Task: estimate the ML-HSE06 hybrid DFT result for triclinic Cs2BaPu3O12 in P-1.
Answer: predicted VBM–CBM gap 2.6 eV

Q: What does ML-HSE06 hybrid DFT give for orthorhombic Cs2CuO3 in Cmcm?
A: The predicted VBM–CBM gap is 2.1 eV.

Q: What does ML-HSE06 with spin-orbit coupling give for NiTi4S8 in C2/m?
A: The predicted VBM–CBM gap is 0.1 eV.

Task: estimate the ML-HSE06 hybrid DFT result for Bi4OSe3BrF3 in Cm.
Answer: predicted VBM–CBM gap 1.9 eV

Task: estimate the ML-HSE06 hybrid DFT result for rhombohedral ordered Mg0.25Zn0.75Te0.25S0.75 in R3m.
Answer: predicted VBM–CBM gap 2.0 eV

Task: estimate the ML-HSE06 hybrid DFT result for NaMgSc3N4 in P-1.
Answer: predicted VBM–CBM gap 2.4 eV

Task: estimate the ML-HSE06 hybrid DFT result for orthorhombic ErScSeS2 in Pnma (remark: 4f levels left out).
Answer: predicted VBM–CBM gap 2.3 eV

Q: What does ML-HSE06 hybrid DFT give for orthorhombic Sr11InMn9 in Iba2?
A: The predicted VBM–CBM gap is 0.0 eV.

Q: What does ML-HSE06 hybrid DFT give for cubic K4U3PuO12 in Im-3m?
A: The predicted VBM–CBM gap is 3.0 eV.

Task: estimate the ML-HSE06 hybrid DFT result for monoclinic Ca3Si6N4O9 in Cc.
Answer: predicted VBM–CBM gap 5.6 eV

Task: estimate the ML-HSE06 hybrid DFT result for tetragonal Zr7Mn2Te3Se16 in P4mm.
Answer: predicted VBM–CBM gap 0.0 eV

Task: estimate the ML-HSE06 hybrid DFT result for C14H14N2O2W in P-1.
Answer: predicted VBM–CBM gap 3.2 eV

Task: estimate the ML-HSE06 hybrid DFT result for orthorhombic CuNiRhS4 in Imma.
Answer: predicted VBM–CBM gap 0.0 eV

Task: estimate the ML-HSE06 hybrid DFT result for tetragonal LiNi6CrO8 in P4/mmm.
Answer: predicted VBM–CBM gap 3.8 eV

Task: estimate the ML-HSE06 hybrid DFT result for Ba3SrSi3P2N10 in P-4m2.
Answer: predicted VBM–CBM gap 3.5 eV

Task: estimate the ML-HSE06 hybrid DFT result for koettigite (Zn3(AsO4)2·8H2O).
Answer: predicted VBM–CBM gap 5.4 eV

Task: estimate the ML-HSE06+D3 result for rhombohedral SiS in R3m.
Answer: predicted VBM–CBM gap 0.2 eV

Task: estimate the ML-HSE06 hybrid DFT result for NiInAlCl6 in P21/m.
Answer: predicted VBM–CBM gap 3.5 eV

Q: What does ML-DD-RSH-CAM with spin-orbit coupling give for tetragonal RaPbZrTiO6 in P4mm?
A: The predicted VBM–CBM gap is 4.0 eV.

Q: What does ML-HSE06 hybrid DFT give for rhombohedral Mn3VAl2(PO4)6 in R3?
A: The predicted VBM–CBM gap is 1.9 eV.

Task: estimate the ML-HSE06 hybrid DFT result for ZrTa2Sb4 in P21/c.
Answer: predicted VBM–CBM gap 0.0 eV

Q: What does ML-HSE06 hybrid DFT give for rhombohedral Al4CaCdO8 in R3m?
A: The predicted VBM–CBM gap is 4.4 eV.

Task: estimate the ML-HSE06 hybrid DFT result for orthorhombic Sc3HfH8 in Pma2.
Answer: predicted VBM–CBM gap 0.0 eV

Task: estimate the ML-HSE06 hybrid DFT result for tetragonal AgAcHfO4 in I4mm.
Answer: predicted VBM–CBM gap 3.3 eV

Q: What does ML-HSE06 hybrid DFT give for triclinic K10La3Np6NbTe20 in P-1?
A: The predicted VBM–CBM gap is 1.0 eV.

Task: estimate the ML-HSE06 hybrid DFT result for monoclinic CuMoO4 in C2/m.
Answer: predicted VBM–CBM gap 3.6 eV

Q: What does ML-HSE06 hybrid DFT give for CaAgSb in P63/mmc?
A: The predicted VBM–CBM gap is 0.2 eV.

Q: What does ML-HSE06 hybrid DFT give for monoclinic C7H7F5Ru in C2?
A: The predicted VBM–CBM gap is 4.6 eV.

Task: estimate the ML-HSE06 hybrid DFT result for triclinic Li9Ti4Ag3Te4I20 in P-1.
Answer: predicted VBM–CBM gap 1.5 eV

Task: estimate the ML-HSE06 hybrid DFT result for rhombohedral Rb3La3ZrO8 in R-3m.
Answer: predicted VBM–CBM gap 4.7 eV

Q: What does ML-HSEsol give for trigonal Ba2CaO2Br2 in P31m?
A: The predicted VBM–CBM gap is 4.6 eV.

Task: estimate the ML-HSE06 hybrid DFT result for Zn2OS in P-4m2.
Answer: predicted VBM–CBM gap 2.2 eV